Approximate values from a learned model for materials that may not exist (not simulated directly):

At the ML-r²SCAN+rVV10 level, the (001) surface of PtTeI2 [P21/m] shows an ionization potential of 5.8 eV. According to ML-DFT (r2SCAN), P4RbS7 (5 1 -2) [C2/m] has an ionization potential of 5.4 eV. At the ML-DFT (r2SCAN) level, As2Ba10S7 (1 0 0) [P2_1/c] shows an ionization potential of 3.1 eV. According to ML-r²SCAN+U, O5Zn3Zr (1 4 1) [Pca2_1] has an ionization potential of 6.0 eV. At the ML-r²SCAN+rVV10 level, the (130) surface of Ag2SiSe3 [Cmc21] shows an ionization potential of 5.7 eV. At the ML-r²SCAN+rVV10 level, the (101) surface of Bi2Zn9Te6 [C2] shows an ionization potential of 4.9 eV. At the ML-r²SCAN+rVV10 level, InSbTe3 (0 0 1) [Pnma] shows an ionization potential of 5.3 eV. According to ML-r²SCAN+rVV10, the (100) surface of AlSeS [P213] has an ionization potential of 5.7 eV. At the ML-r²SCAN+U+rVV10 level, AgNaO2 (1 0 0) [P2_1/c] shows an ionization potential of 5.0 eV. According to ML-r²SCAN+rVV10, Be6MgSe4Te4Zn (1 1 0) [Pbcn] has an ionization potential of 5.8 eV. At the ML-r²SCAN+U level, CrGa2O6Sb (1 1 0) [P2_1/c] shows an ionization potential of 5.6 eV. At the ML-r²SCAN+rVV10 level, the (010) surface of Rb2CrF8 [Pnma] shows an ionization potential of 8.2 eV. According to ML-DFT (r2SCAN), Cd2InNaS4 (1 1 0) [Pmn2_1] has an ionization potential of 6.1 eV. At the ML-DFT (r2SCAN) level, the (02-21) surface of Mg5Se4S [R-3m] shows an ionization potential of 5.5 eV. According to ML-DFT (r2SCAN), ErScSe3 (1 2 1) [Pnma] (remark: 4f levels left out) has an ionization potential of 5.9 eV. According to ML-r²SCAN+U, HMo2O4 (0 2 1) [P1] has an ionization potential of 4.9 eV. According to ML-DFT (PBEsol), ClF4LiPu (2-1-11) [P-31m] has an ionization potential of 7.5 eV. At the ML-r²SCAN+rVV10 level, BrO (0 0 1) [Cmcm] shows an ionization potential of 6.8 eV. According to ML-r²SCAN+U+rVV10, CrMnO7Pd (0001) [P-3] has an ionization potential of 8.6 eV. At the ML-DFT (r2SCAN) level, the (10-10) surface of AlAs [P63mc] shows an ionization potential of 5.6 eV. According to ML-r²SCAN+rVV10, the (100) surface of Hf2PtO5Se [P21/c] has an ionization potential of 6.2 eV. According to ML-DFT (r2SCAN), O2Se3Sn3Zr (4 0 -1) [C2] has an ionization potential of 5.0 eV. At the ML-DFT (r2SCAN) level, the (010) surface of NH4BaBr3 [Pmc21] shows an ionization potential of 6.8 eV. According to ML-DFT (r2SCAN), O7Sb2Ti (1 1 0) [C2/m] has an ionization potential of 8.2 eV. At the ML-DFT (r2SCAN) level, Al2Ba3O6 (0 0 1) [I4/mmm] shows an ionization potential of 3.1 eV. At the ML-r²SCAN+rVV10 level, B4ClILa2O8 (0 0 1) [P-1] shows an ionization potential of 7.2 eV. According to ML-DFT (r2SCAN), the (101) surface of BaMnPF [P4/nmm] has an ionization potential of 3.7 eV. At the ML-r²SCAN+rVV10 level, As2Ba2Cd (1 3 0) [Cmc2_1] shows an ionization potential of 3.1 eV. According to ML-DFT (r2SCAN), the (0001) surface of MgBe8C3N2 [P-3m1] has an ionization potential of 3.5 eV. According to ML-r²SCAN+rVV10, C13H12ClNO2 (1 1 1) [P-1] has an ionization potential of 5.5 eV. At the ML-r²SCAN+rVV10 level, the (001) surface of LuSeBr [Pmmn] shows an ionization potential of 6.6 eV. At the ML-r²SCAN+U level, ClCs3O (10-13) [P6_3/mmc] shows an ionization potential of 2.3 eV.